# Neural-network predictions for possibly hypothetical materials (not first-principles results)

Calculations on SeCuAu6 (P4/mmm) with ML-r2SCAN yield a Drude plasma frequency of 5.00 eV. Calculations on the a-SiO2/a-HfO2 heterostructure with a ternary oxide interlayer of 50 cation% Li and 50 cation% Zr with ML-r2SCAN (remark: a learned potential made the glass; this method failed a lab check; the HfO2 is largely crystalline) yield a threshold voltage shift ΔV_th of -0.561 V.